| crystal | symmetry | case | functional | result |
|---|---|---|---|---|
| (210)-oriented YPd5P surface | P4/mmm, #123 | - | ML-r²SCAN | r²SCAN adsorption energy of H -0.7 eV |
| (103)-oriented Ba3Ru2P4 surface | P41212, #92 | - | an ML model of the study of adsorption in HSE06 (starting from r²SCAN's structures) | HSE06-calculated hydrogen adsorption energy ΔE_H -0.6 eV |
| (0001)-oriented Pd2CuAu surface | R-3m, #166 | - | ML-RPBE | CO adsorption energy (RPBE) -0.7 eV |
| (10-10)-oriented Ac2O2Se surface | P-3m1, #164 | - | an ML model of the study of adsorption in HSE06+D4 (starting from r²SCAN's structures) | ΔE_ads(H2O) at the HSE06-D4 level -1.0 eV |
| (001)-oriented TaPtSi surface | Pnma, #62 | - | an ML model of the study of adsorption in HSE06 (starting from r²SCAN's structures) | adsorption energy E_ads of OH calculated with the HSE06 hybrid functional -1.4 eV |
| (111)-oriented Cu11Pd21 surface | P4/mmm, #123 | - | ML-r²SCAN | r²SCAN adsorption energy of O 0.8 eV |
| ZrTi2Sb | Cmcm | (010) surface | an ML model of the study of adsorption in HSE06+D4 (starting from r²SCAN's structures) | ΔE_ads of H (HSE06-D4) -0.6 eV |
| (103)-oriented ThCu2Ge2 surface | I4/mmm, #139 | - | ML-RPBE | DFT (RPBE) adsorption energy for N* -0.4 eV |
| (111)-oriented YSc5O8 surface | F-43m, #216 | - | ML-RPBE | CH3 adsorption energy (RPBE) 0.0 eV |
| (11-21)-oriented UIrAl surface | P-62m, #189 | - | ML-r²SCAN | E_ads of OOH (r2SCAN) 1.8 eV |
| (10-11)-oriented LiPdSn2 surface | R3m, #160 | - | ML-RPBE | DFT (RPBE) adsorption energy for N* 1.1 eV |
| melanotekite (Pb2Fe2Si2O9) | - | (100) surface plane | ML-RPBE | DFT (RPBE) adsorption energy for H* -0.4 eV |